Predictions of a model fitted to DFT (not calculations):

ML-r²SCAN+rVV10 gives the pyrochlore La2Zr2O7(110)/orthorhombic Sc2Se3(001) interface (remark: this method failed a lab check) a work of separation of 0.85 J/m^2.

ML-r²SCAN+rVV10 predicts that the cubic GaAs(100)/tetragonal Ba2CaWO6(112) interface (remark: this method failed a lab check) has a work of separation of 1.13 J/m^2.

ML-r²SCAN+rVV10 predicts that the rhombohedral Ti5Al2C3(0001)/NaCl-type HoS(100) interface (remark: this method failed a lab check) has a work of separation of 2.18 J/m^2.

ML-r²SCAN+rVV10 predicts that the trigonal Ta2C(01-11)/cubic BaZrO3(100) interface (remark: this method failed a lab check) has a work of separation of 2.02 J/m^2.

ML-r²SCAN+rVV10 predicts that the hexagonal HfB2(10-11)/hexagonal SrCuAs(10-10) interface (remark: this method failed a lab check) has a work of separation of 1.62 J/m^2.

ML-r²SCAN+rVV10 predicts that the cubic ScPd3(110)/cubic LaSn3(110) interface (remark: this method failed a lab check) has a work of separation of 3.00 J/m^2.

ML-r²SCAN+rVV10 gives the cubic BaZrO3(100)/rhombohedral NaYS2(10-14) interface (remark: this method failed a lab check) a work of separation of 1.81 J/m^2.

ML-r²SCAN+rVV10 gives the cubic ScS(100)/orthorhombic Co2Si(001) interface (remark: this method failed a lab check) a work of separation of 2.19 J/m^2.